compound; space group; functional; imaginary part of the dielectric constant due to interband transitions at 0.75 eV
La2TiFePtN3; P4/mmm; ML-r²SCAN; 18.7
ScTi3C4; P2/c; ML-r²SCAN; 30.7
La₂Au₄FeGe₃; P4̄m2; ML-r²SCAN; 39.9
LaCu4Ga3; P4/mmm; ML-r²SCAN; 47.8
Th₂U₄Si₂B; R3c; ML-r²SCAN; 74
ZrPS; Immm; ML-r²SCAN; 9.9
CaHf₅Rh₆; Cmmm; ML-r²SCAN; 30.8
Sc₃Pt₄Al₂; C2/m; ML-r²SCAN; 49.2
Cd₂Sn₂Sb₃; R3̄m; ML-r²SCAN; 29.3
Sc2Zn3Si3; Pmmm; ML-r²SCAN; 31.9
Ac₃Hf₂H₁₀; P31m; ML-r²SCAN; 9.2
CePdAu; P6̄2m; ML-r²SCAN; 45.8
Th₃Cr₂Fe₄Ni₁₂; R3̄; ML-r²SCAN; 64
Pa₄In₄Fe₃Cu; Pm; ML-r²SCAN; 46.5
Ba6CaPt5; Immm; ML-r²SCAN; 15.8
In3(BF4)2; R-3m; ML-r²SCAN; 1.13